Note: every value here is a machine-learned estimate of the named method's result; none was calculated or measured. Some random noise has been added.

The predicted relaxed work of separation for iridium (111) bonded to baddeleyite-structured zirconia (-111) with a sheet density of 1.1e15 P atoms per cm² in between (remark: not checked against measurements), using surrogate DFT-r2SCAN, is 0.4 J m⁻².
For the interface between nickel (111) and Hf-terminated strontium hafnate (101) containing Cl at an areal density of 9.0 nm^-2 (remark: not checked against measurements), we find the surrogate DFT-r2SCAN relaxed work of separation (impurity left on the energetically preferred surface) to be about 0.23 J m⁻².
With exchange and correlation described by surrogate r2SCAN+rVV10, the relaxed work of separation (impurity left on the energetically preferred surface) for a film of silver (111) on ε-TaN-structured tantalum nitride (10-11) with H impurities at 6.0e14 cm⁻² at the interface (remark: this method has passed no lab check, and failed one on pairs that react) is 1.2 J m⁻².
For reference, the surrogate r2SCAN+rVV10 interfacial work of separation for calcium fluoride (111) covered first with 1/3 ML of H and then with silver (001) (remark: this method failed a lab check: a work of adhesion's change between two substrates) is 0.42 J m⁻².
Turning to zinc (0001) bonded to aluminum fluoride (01-12) with an amount of C equivalent to 0.27 ML in between (remark: not checked against measurements), the surrogate DFT-r2SCAN relaxed separation work (lower of the values for leaving the impurity on the film or on the substrate) amounts to 0.2 J m⁻².
This section concerns a film of gold (111) on lanthanum gallate (010) with H at a dose of 5.0e14 cm^-2 at the interface (remark: not checked against measurements), whose work of separation in surrogate DFT-r2SCAN is about 0.22 J m⁻².
The surrogate DFT-r2SCAN result for the relaxed film-substrate work of separation of nickel (001) on corundum-structured alumina (11-20) with a sheet density of 5.6e14 O atoms per cm² between them (remark: not checked against measurements) is 1.4 J m⁻².
The surrogate r2SCAN+rVV10 value of the relaxed work of separation for baddeleyite-structured hafnium oxide (-111) coated with titanium aluminide (101), with Cl impurities at 9.9e14 cm⁻² at the boundary (remark: this method failed a lab check: a work of adhesion's change between two substrates) is about 0.3 J m⁻².
